Rough figures, taken from calculations and perturbed at random.

As for a WSeS/HfSSe heterobilayer (remark: this method failed a lab check: barrier for holes), the valence-band edge of the bottom layer above that of the top layer with approximate r2SCAN+rVV10 with HSE06 band edges comes out at -0.04 eV.
In this work, the valence-band edge of the bottom layer above that of the top layer for a PtTeS/WSTe heterobilayer (remark: unreliable, as it has next to no gap; this method failed a lab check: barrier for holes) at the approximate r2SCAN+rVV10 with HSE06 band edges level is about 1.17 eV.
The short answer is that the approximate r2SCAN+rVV10 with HSE06 band edges valence-band edge of the bottom layer above that of the top layer for a GaSe/PbBi₂Te₄ heterobilayer (remark: this method failed a lab check: barrier for holes) is 0.45 eV.
Method: approximate r2SCAN+rVV10 with HSE06 band edges; property: valence-band edge of the bottom layer above that of the top layer; structure: a GeS/GaS heterobilayer (remark: this method failed a lab check: barrier for holes); value: about -1.2 eV.
